K3P(0001) covered by CaHI(001)
functional: ML-r2SCAN+rVV10 with HSE06 band edges
hole barrier from the film into the substrate: -3.36 eV

MoSi2(110)–monolayer GaTe interface
functional: ML-r2SCAN+rVV10 with HSE06 band edges
remark: this method failed a lab check
n-type barrier height: 0.49 eV

Sr8Al12PoO24S (P-43m, #215)
functional: ML-hybrid DFT (HSE06)
formation enthalpy: -3.06 eV per atom

non-crystalline Hf37.1Si3.2O17.9N41.8
functional: ML-r2SCAN+rVV10
remark: a learned potential made the glass
mass density (ρ): 9.81 g/cm^3